Calculated results with some random noise added

crystal & symmetry & case & theory & pair binding energy for Si_Hf′ + Zr_Hf^× -> (Si_Hf–Zr_Hf)′ (isolated defects minus complex) [eV] \\
\hline
HfO2 (hafnium oxide) & Pca21, #29 & Si_Hf-Zr_Hf complex & approximate HSE06 & -0.04 \\